Wherever a method is named below, the value is a machine-learned estimate of what it would give, not a calculation or measurement. Some random noise has been added.

ML-predicted r2SCAN+rVV10 | Au(001) deposited over 7.2e14 Cr atoms per square centimetre on aluminium diboride-type ScB2(10-11) (remark: this method has passed no lab check, and failed one on pairs that react) | work of separation (relaxed, with the impurity staying on whichever surface gives the lower energy) | about 3.5 J/m²
For Pb(111)/RuB2(110) (ruthenium diboride structure) with N impurities at 8.2e14 cm⁻² between film and substrate (remark: this method has passed no lab check, and failed one on pairs that react), we find the ML-predicted r2SCAN+rVV10 separation energy per unit area (after relaxation, impurity kept on the side that minimizes the energy) to be 1.3 J/m2.
For the first-neighbour pair formed by vanadium substituting for Ge and Pd occupying one Ge site in SiGe, ordered as zinc blende (the real alloy is random), the pair stabilization energy (energy saved by combining two neutral defects into a neutral complex) expected from ML-predicted HSE06 is 1.22 eV.
For the C3SeV cluster in germanium (remark: all defects neutral), we find the ML-predicted HSE06 cumulative binding energy to be 3.6 eV.
Note on one C atom in place of a host Si atom sitting between the amorphous B0.9Hf0.1O1.55 film and the Si(001) surface (remark: an idealized interface; a learned potential made the glass): segregation energy with ML-predicted r2SCAN is -1.3 eV.
Checked the ML-predicted r2SCAN dopant segregation energy (positive if the dopant prefers the semiconductor interior to every interface site) for H at an interstitial site at the interface of Ge(110) with an overlayer of Zr5Si3 (Mn5Si3 type) (remark: an idealized interface) and got about -1.8 eV.
Property: relaxed separation work; system: Au(111) on TiN(110) (rock salt structure) with Al at 11.9 atoms per nm² trapped beneath the film (remark: not checked against measurements); ML-predicted r2SCAN value: 2.6 J/m².
The ML-predicted r2SCAN work of separation (relaxed separated slabs minus the joined interface, per unit area, with the impurity on its preferred side) for the Re(0001)/WO3(010) (monoclinic tungsten trioxide structure) boundary decorated with 11.7 N atoms per square nanometre (remark: not checked against measurements) is 0.1 J/m².
